Predictions of a model fitted to DFT for materials that may not exist (not first-principles results)

| compound | symmetry | theory | low-frequency dielectric constant |
|---|---|---|---|
| Hg$_3$Se$_2$F$_2$ | I2$_1$3, cubic | ML-r2SCAN and HSE06 | 20.1 |
| Sb$_7$RuVO$_8$ | F-43m, cubic | ML-r2SCAN+U and HSE06 | 18.5 |
| Ca4SrF10 | I4/m | ML-r2SCAN meta-GGA | 7.3 |
| Ge$_2$V$_2$O$_7$ | P-3m1, trigonal | ML-r2SCAN+U and HSE06 | 8.6 |
| SrZn2Se3 | Cc | ML-HSEsol | 11.4 |
| BaNd$_2$V$_4$Ag$_2$O$_{15}$ | P3, trigonal | ML-r2SCAN meta-GGA | 15.9 |
| Ag$_2$NiAlF$_7$ | Imm2, orthorhombic | ML-r2SCAN+U and HSE06 | 8.2 |
| Ti$_3$Ta$_2$V$_4$WO$_{20}$ | Cm, monoclinic | ML-r2SCAN+U, with HSE06's ε∞ | 28.3 |
| Ca$_8$ZrTi$_{15}$O$_{40}$ | Cm, monoclinic | ML-r2SCAN meta-GGA | 27.8 |
| K$_4$Na$_4$MgFe$_5$P$_4$O$_{21}$ | P2$_1$/m, monoclinic | ML-r2SCAN+U, with HSE06's ε∞ | 10.1 |
| Li$_2$CuGeO$_4$ | Pna2$_1$, orthorhombic | ML-r2SCAN+U, with HSE06's ε∞ | 6.9 |
| Li12GaSiAuO14 | Cm | ML-HSE06 hybrid DFT | 8.6 |
| Y$_3$Th$_3$Ag$_3$Te$_4$Se$_8$ | P2, monoclinic | ML-r2SCAN meta-GGA | 16.8 |
| Sr$_3$Al$_2$O$_6$ | I4/mmm, tetragonal | ML-PBEsol+U | 13.2 |
| CaAgSeF | P4/nmm | ML-r2SCAN meta-GGA | 18.6 |
| Bi$_9$In$_5$S$_{21}$ | R3, rhombohedral | ML-r2SCAN meta-GGA | 44.1 |
| Sr$_4$Mg$_2$ZnGe$_2$Sb$_2$P$_2$ | P1, triclinic | ML-r2SCAN and r2SCAN+rVV10 | 17.7 |
| SnCl2 | P-3m1 | ML-r2SCAN and r2SCAN+rVV10 | 38.5 |
| Ba$_3$Y$_4$O$_9$ | P6$_3$22, hexagonal | ML-r2SCAN meta-GGA | 22.7 |
| SnTa$_2$O$_7$ | P-1, triclinic | ML-r2SCAN+U and HSE06 | 24.6 |
| CdO$_2$ | I4/mmm, tetragonal | ML-r2SCANh | 9.1 |
| Gd$_2$MnFeO$_6$ | Pca2$_1$, orthorhombic | ML-HSE06 hybrid DFT | 19.3 |
| Ba$_3$SbN | Pm-3m, cubic | ML-r2SCANh | 51.3 |
| NaMg2GaTe4 | I-42m | ML-r2SCAN and r2SCAN+rVV10 | 8.1 |